Predictions of a model fitted to DFT (not calculations).

Cd0.8125Mg0.1875S0.125Te0.875–Hg0.5Zn0.0625Cd0.4375Te heterointerface grown on Zn0.0625Mg0.9375Te(001) by ML-HSE06 with spin–orbit coupling (remark: this method failed a lab check) => hole barrier from the first layer into the second -0.44 eV
Ga0.875Al0.125Sb–Al0.25Ga0.75As0.5Sb0.5 heterointerface grown on GaAs0.5Sb0.5(001) by ML-HSE06 with spin–orbit coupling (remark: this method failed a lab check) => hole barrier from the first layer into the second 0.54 eV
GaSb0.5As0.5–Al0.375Ga0.625As0.6875P0.3125 heterointerface grown on InP(001) by ML-HSE06 with spin–orbit coupling (remark: this method failed a lab check) => hole barrier from the first layer into the second 0.48 eV
In0.8125Al0.1875As0.5P0.5–Mg0.625Zn0.375Se heterointerface grown on InP(001) by ML-HSE06 with spin–orbit coupling (remark: this method failed a lab check) => hole barrier from the first layer into the second 1.13 eV
Ge/Si0.5Ge0.375Sn0.125 on Si0.5Ge0.5(001) by ML-HSE06 with spin–orbit coupling (remark: this method failed a lab check) => hole barrier from the first layer into the second 0.23 eV
GaP0.3125As0.6875–Ga0.9375In0.0625As heterointerface grown on AlAs(001) by ML-HSE06 with spin–orbit coupling (remark: this method failed a lab check) => hole barrier from the first layer into the second -0.09 eV
GaP–GaP0.6875As0.3125 heterointerface grown on Ge(110) by ML-HSE06 with spin–orbit coupling (remark: this method failed a lab check) => hole barrier from the first layer into the second -0.13 eV
Al0.125In0.875As–In0.1875Al0.8125As0.8125Sb0.1875 heterointerface grown on InP(001) by ML-HSE06 with spin–orbit coupling (remark: this method failed a lab check) => hole barrier from the first layer into the second 0.20 eV